Approximate values from a learned model for known or invented materials (not simulated directly):

Calculations on Al₅GeZr₂ (Cmmm, No. 65) with ML-r2SCAN meta-GGA yield a bulk modulus of 111 GPa.

With ML-r2SCAN meta-GGA, we obtain for BBa₂Pt₆Si (R-3m, No. 166) a bulk modulus of 127 GPa.

With ML-r2SCAN meta-GGA, we obtain for O₄SnZn (P-1, No. 2) a bulk modulus of 145 GPa.

With ML-r²SCAN+U, we obtain for BiNbNiO₆Sr (Pc, No. 7) a bulk modulus of 141 GPa.

With ML-r2SCAN meta-GGA, we obtain for Fe₄MnPdRh₂ (P4mm, No. 99) a bulk modulus of 181 GPa.

Calculations on Mo₄NbTi (Cmmm, No. 65) with ML-r2SCAN meta-GGA yield a bulk modulus of 228 GPa.

Calculations on O₁₄Ra₂SnTi₂Zr₃ (P-1, No. 2) with ML-r2SCAN meta-GGA yield a bulk modulus of 98 GPa.

With ML-r2SCAN meta-GGA, we obtain for Al₄C₁₉S₉V₈Zr₁₆ (P3m1, No. 156) a bulk modulus of 172 GPa.